Output of a DFT surrogate for materials that may not exist (not first-principles results)

When triclinic C16H24N2NiO14Cr2 (P-1) is calculated with ML-r2SCAN+rVV10, the effective mass (holes) is 17.3 mₑ.

We ran ML-r2SCAN on rhombohedral HfGe(BO3)2 (R-3) and found that its effective mass (holes) is 1.68 mₑ.

When rhombohedral SrSi(BO3)2 (R-3) is calculated with ML-r2SCAN+rVV10, the effective mass (holes) is 3.4 mₑ.

When rhombohedral TlSeO3Cl (R-3m) is calculated with ML-r2SCAN, the effective mass (holes) is 2.55 mₑ.

When InSn(SO4)2 (P-1) is calculated with ML-r2SCAN, the effective mass (holes) is 5.0 mₑ.

We ran ML-r2SCAN+rVV10 on Mg4Te3S (Pmn21) and found that its effective mass (holes) is 1.25 mₑ.

When triclinic C9H10Br3NO (P-1) is calculated with ML-r2SCAN, the effective mass (holes) is 6.6 mₑ.

We ran ML-r2SCAN+U on triclinic Zn3Cu4O7 (P-1) and found that its effective mass (holes) is 2.81 mₑ.

We ran ML-r2SCAN on monoclinic LiTeOF5 (lithium pentafluorooxotellurate(VI)) (C2/m) and found that its effective mass (holes) is 13.0 mₑ.

When tetragonal NaCu2AmF8 (I422) is calculated with ML-r2SCAN, the effective mass (holes) is 30.6 mₑ.

We ran ML-r2SCAN on trigonal Ba4Ra2Ge3Se3O6 (P-3) and found that its effective mass (holes) is 1.46 mₑ.

We ran ML-r2SCAN+rVV10, averaged at 300 K on monoclinic Sc3InAg4O8 (Cm) and found that its ⟨mh*⟩ is 1.94 mₑ.

When tetragonal KCaV4Fe5O19 (P4/nmm) is calculated with ML-r2SCAN+U, the effective mass (holes) is 3.5 mₑ.

When tetragonal LiCu2B3S6 (I-42d) is calculated with ML-r2SCAN+rVV10, the effective mass (holes) is 1.32 mₑ.

We ran ML-r2SCAN+U on monoclinic Fe2(OH)3F (C2/m) and found that its effective mass (holes) is 15.1 mₑ.

We ran ML-r2SCAN+U+rVV10 on cubic Na6MnI2Br6 (Fm-3m) and found that its effective mass (holes) is 2.40 mₑ.

When Rb2GdGaSi4O12 (C2/c) is calculated with ML-r2SCAN, the effective mass (holes) is 9.7 mₑ.

We ran ML-r2SCAN+rVV10 on triclinic PtC10O2H8Cl4 (P-1) and found that its effective mass (holes) is 6.4 mₑ.

When orthorhombic La2BiTaO7 (C2221) is calculated with ML-r2SCAN, the effective mass (holes) is 1.72 mₑ.

When rhombohedral Ba2PbWO6 (R-3) is calculated with ML-HSE06 with spin-orbit coupling where it matters, averaged at 300 K, over all directions, the average effective mass of holes with the HSE06 hybrid functional is 0.56 mₑ.

When orthorhombic KZnGa2P3 (Ama2) is calculated with ML-r2SCAN+rVV10, the effective mass (holes) is 0.52 mₑ.

When tetragonal SrCaSi (P4/nmm) is calculated with ML-r2SCAN, the effective mass (holes) is 1.07 mₑ.

We ran ML-r2SCAN+U+rVV10 on monoclinic Li2Cd3F8 (C2/m) and found that its effective mass (holes) is 4.7 mₑ.

When monoclinic Sr(O2)F2 (C2) is calculated with ML-r2SCAN+rVV10, the effective mass (holes) is 13.0 mₑ.

When triclinic KOsH2Br8 (P-1) is calculated with ML-r2SCAN+rVV10, the effective mass (holes) is 3.15 mₑ.

When monoclinic RbNaAgBi (P21/m) is calculated with ML-r2SCAN+rVV10, the effective mass (holes) is 1.26 mₑ.

We ran ML-r2SCAN on rhombohedral KNa2AlF6 (R3) and found that its effective mass (holes) is 37 mₑ.

We ran ML-r2SCAN+U on orthorhombic Gd5W2O12 (Pnma) and found that its effective mass (holes) is 8.1 mₑ.

We ran ML-r2SCAN on monoclinic Sr7Ir4O15 (P21) and found that its effective mass (holes) is 7.8 mₑ.

We ran ML-r2SCAN+rVV10 on monoclinic BaLi2SiSe3S (Cm) and found that its effective mass (holes) is 0.87 mₑ.

When monoclinic Na3ScSb2Te6 (C2/m) is calculated with ML-r2SCAN+rVV10, without spin-orbit coupling, averaged at 300 K, over all directions, the ⟨mh*⟩ is 0.49 mₑ.

We ran ML-r2SCAN+rVV10 on tetragonal Tl4SnS11 (P4/mmm) and found that its effective mass (holes) is 1.02 mₑ.